Machine-learning estimates, not calculations

Crystal & Symmetry & Case & Theory & Remark & Result \\
\hline
3C-SiC & F-43m & nearest-neighbour pair of Ga substituting for C and C substituting for Si & ML-predicted HSE06 & - & binding energy (positive if they attract) (C_Si(0) + Ga_C(+1) → C_Si–Ga_C(+1)) 2.03 eV \\
monoclinic ZrO2 & - & Y substituting for Zr directly beside B occupying one Zr site & ML-estimated HSE06 & shallow levels aren't counted & transition level above valence band (0/-2) 1.42 eV \\